# Predictions of a model fitted to DFT for materials that may not exist (not simulated directly)

[ML-r2SCAN+rVV10 with HSE06 band edges] R-3m Ba3P2O8(01-15) on C2/c Y2MoO6(100): valence band offset ΔEv (positive if lower in Y2MoO6) = -0.8 eV
[ML-r2SCAN+rVV10 with HSE06 band edges] cubic CdTe(100)/tetragonal Sr3SiO5(100) interface: valence band offset ΔEv (positive if lower in Sr3SiO5) = 1.2 eV
[ML-r2SCAN+rVV10 with HSE06 band edges] trigonal SrMg2As2(0001)/rhombohedral BiAlO3(11-20) interface: valence band offset ΔEv (positive if lower in BiAlO3) = 2.5 eV
[ML-r2SCAN+rVV10 with HSE06 band edges] cubic RbH(100)/L-Mg2NF(101) interface: valence band offset ΔEv (positive if lower in Mg2NF) = -1.1 eV
[ML-r2SCAN+rVV10 with HSE06 band edges] Pnma YCuS2(100) on Pm-3m SrSnO3(100): valence band offset ΔEv (positive if lower in SrSnO3) = 2.7 eV
[ML-r2SCAN+rVV10 with HSE06 band edges] P-4m2 InGaP2(001) [zincblende (100)] on I41/amd TiO2(112): valence band offset ΔEv (positive if lower in TiO2) = 3.1 eV
[ML-r2SCAN+rVV10 with HSE06 band edges] Pnma LaAsTe(101) on P4/mbm RbAlF4(001): valence band offset ΔEv (positive if lower in RbAlF4) = 5.2 eV
[ML-r2SCAN+rVV10 with HSE06 band edges] m-LaVO4(011)/cubic SrCl2(111) interface: valence band offset ΔEv (positive if lower in SrCl2) = -0.5 eV